Properties predicted by machine learning for materials that may not exist (not first-principles results).

1. SrCa2Ga3Ir (C2/m): ML-r2SCAN formation energy -0.56 eV per atom
2. PbSn0.75Hf0.25O3–KNbO3 heterointerface, (001) orientation, at the in-plane lattice constant of SrTiO3: an ML model of a dielectric-dependent hybrid with spin–orbit coupling (remark: this method failed a lab check) VBM of PbHf0.25Sn0.75O3 relative to KNbO3 0.71 eV
3. BaMnPF (P4/nmm), (101) facet, from the bulk band edges: ML-HSE06 E_vac − E_VBM 4.29 eV
4. TiW3Si2 (P4mm): ML-r2SCAN formation energy -0.30 eV per atom